Surrogate-model predictions

| compound | symmetry | system | functional | remark | result |
|---|---|---|---|---|---|
| InGaZnO4 | P2/m | P occupying one In site and Ta at a site normally held by Ga side by side, an ordered alloy | ML-estimated HSE06 | shallow levels aren't counted | transition level below conduction band (+4/+2) 0.72 eV |
| fluorite CaF2 | - | N substituting for F as a nearest neighbour of one Cd atom in place of a host Ca atom | surrogate HSE06 | shallow levels aren't counted | +2/+1 thermodynamic level below the CBM 7.19 eV |
| wurtzite AlN | P63mc | tungsten substituting for aluminum beside hafnium substituting for aluminum | estimated HSE06 | shallow levels aren't counted | distance of the 0/-1 level below the conduction band 0.85 eV |
| zircon, ZrSiO4 | - | complex of a Fe atom at an interstitial site and an extra, interstitial K atom | estimated HSE06 | shallow levels aren't counted | energy of the 0/-1 transition below the conduction band bottom 0.71 eV |
| cubic In2O3 | - | substitutional Cl on the O sublattice next to a N atom occupying an O site | ML-predicted HSE06 | shallow levels aren't counted | distance of the +1/0 level below the conduction band 1.2 eV |
| silicon | - | nearest-neighbor pair of a Si_i interstitial and interstitial K | estimated HSE06 | shallow levels aren't counted | +1/0 transition level relative to the CBM (downward) 0.49 eV |
| alpha-quartz SiO2 | P3221 | nearest-neighbor pair of a hydrogen atom at an interstitial site and a vacant oxygen site | ML-estimated HSE06 | shallow levels aren't counted | 0/-1 level below the conduction band minimum 2.2 eV |
| wurtzite BeO | P63mc | C on O's site next to Fe on Be's site | surrogate HSE06 | shallow levels aren't counted | +4/+3 level below the conduction band minimum 8.99 eV |